Estimates, from a fitted model

For each compound: ML-estimated Poisson's ratio σ; ML-estimated elastic modulus [GPa]
O5SrY2Zn 0.27 174
Sr3Ga2As4 0.25 70
Sr8In4Cu3Li5 0.25 37.2
V6O2N6Li 0.28 240
Zr2AlB 0.24 195
Mg0.3Bi0.7 0.35 32.6
AlV 0.27 183
HfV1.6Mn0.4 0.32 129
YAl2.67Si0.33 0.21 143
CdCl1.96F0.04 0.30 28.6
Cu6Si5 0.29 152
HfIn4NTi4 0.25 165
Ti0.9Ga0.1 0.30 134
Ni0.6Zr0.4C0.96 0.29 280
RbTiAsO4 0.28 70